Q: What does ML-r2SCAN+rVV10 give for the hexagonal GaS(0001)/cubic TiN(100) interface (remark: this method failed a lab check)?
A: The work per unit area to separate the interface into two free surfaces is 0.59 J/m^2.

Q: What does ML-HSE06 with spin–orbit coupling give for the interface of ZnO with InxGa1−xN (x = 0.125) on Mg0.25Zn0.75O(0001) (remark: this method failed a lab check)?
A: The hole barrier from ZnO into In0.125Ga0.875N is -0.07 eV.